# Learned estimates of DFT results for materials that may not exist (not first-principles results)

compound, symmetry, method, remark, predicted bandgap energy [eV]
praseodymium yttrium silicide (Pr2YSi6), "Cmcm, orthorhombic", ML-r²SCAN, 4f levels left out, 0.0
manganese tin germanide (Mn3Sn2Ge), "P6/mmm, hexagonal", ML-r²SCAN, -, 0.0